Within an ML model of a dielectric-dependent hybrid + SOC, Ba0.5Pb0.5Hf0.5Ti0.5O3/LaSc0.5In0.5O3 on Ba0.5Sr0.5ZrO3(001) (remark: this method failed a lab check) is found to have an Ec(LaSc0.5In0.5O3) - Ec(Ba0.5Pb0.5Hf0.5Ti0.5O3) of 2.19 eV.
monoclinic BaSrFeSbO6 (P2) was studied in ML-r2SCAN+U, where its ΔEf equals -2.42 eV per atom.
Within ML-DFT-r2SCAN, amorphous SiO2/HfO2 with an oxide layer of 50% Dy and 50% Tm (remark: a learned potential made the glass; this method failed a lab check; the HfO2 is largely crystalline) is found to have a threshold-voltage change (ΔVTH) of -0.316 V.
Within ML-r2SCAN+rVV10, tetragonal Sr4GeS5 (I4/mmm) is found to have an elastic shear modulus of 33.9 GPa.
Within ML-HSE06 + SOC, In0.9375Ga0.0625As/In0.625Al0.25Ga0.125As0.5625Sb0.4375 on InAs(110) (remark: this method failed a lab check) is found to have an Ev(In0.9375Ga0.0625As) - Ev(In0.625Al0.25Ga0.125As0.5625Sb0.4375) of -0.25 eV.
Within ML-DFT-r2SCAN, Tl2TiSi3O9 (P63/m) is found to have a mean κ_lat at 300 K with no phonon–isotope scattering (r2SCAN phonon BTE) of 1.32 W/m-K.
Within ML-DFT-r2SCAN, the LaGe/AlGaN2(0001) interface is found to have a γ_int of 0.99 J/m².
silicon-arsenic-tellurium glass (11 at.% Si, 28 at.% As and 61 at.% Te) was studied in ML-r2SCAN with HSE06's shift (remark: a learned potential made the glass; this method failed a lab check), where its predicted Tauc band gap equals 0.81 eV.
Within ML-r2SCAN+rVV10, a neutral vacancy on the selenium sublattice in tetragonal LaNSe (P4/nmm) (Se-rich conditions) is found to have an E_f of 1.92 eV.
Within ML-DFT-r2SCAN, monoclinic Sc2Ti3Ge2 (C2/m) is found to have an intraband plasma frequency of 1.64 eV.
monoclinic CuP2O6 (C2/m) was studied in ML-r2SCAN+U and HSE06, where its ε(0) equals 6.02.
amorphous Ti27Si27Mg25Co21 oxide was studied in ML-r2SCAN with HSE06's shift (remark: a learned potential made the glass; this method failed a lab check), where its predicted Tauc band gap equals 4.35 eV.